Estimated by a model fitted to DFT

According to surrogate HSE06, Ga on Hf's site next to Ga on Hf's site in HfSiO4 (I41/amd) (remark: shallow levels aren't counted) has a +1/0 transition level relative to the CBM (downward) of 6.91 eV.

According to ML-estimated HSE06, Mn on Hf's site next to Na on Zr's site in HfZrO4 (Pc) (an ordered alloy) (remark: shallow levels aren't counted) has a transition level above valence band (-4/-5) of 3.43 eV.

At the ML-predicted HSE06 level, Al on Si's site next to Br on Si's site in 3C-SiC shows a binding energy (positive if they attract) (Al_Si(-1) + Br_Si(+1) → Al_Si–Br_Si(0)) of 0.62 eV.

According to ML-HSE06, a nearest-neighbor pair of a Fe interstitial and Mg at a Zr site in monoclinic ZrO2 (remark: shallow levels aren't counted) has a transition level above valence band (-1/-2) of 4.29 eV.

At the ML-estimated r2SCAN level, Co migration by the interstitial mechanism in La2O3 (P-3m1) (hexagonal, charge +2) shows a migration barrier of 0.95 eV.

According to estimated HSE06, the Fe_Al-Cl_i pair in wurtzite AlN (P63mc) has a binding energy (positive if they attract) (Fe_Al(0) + Cl_i(0) → Fe_Al–Cl_i(0)) of 1.24 eV.

At the surrogate HSE06 level, a complex of a single C interstitial and the Ti_Si substitutional defect at nearest-neighbour separation in β-Si3N4 (P63/m) shows an energy released by the reaction Ti_Si(0) + C_i(+2) → Ti_Si–C_i(+2) of 0.55 eV.

According to surrogate HSE06, the interstitial Sr atom, q = +2 in GaAs (zinc-blende) has a migration barrier of 1.56 eV.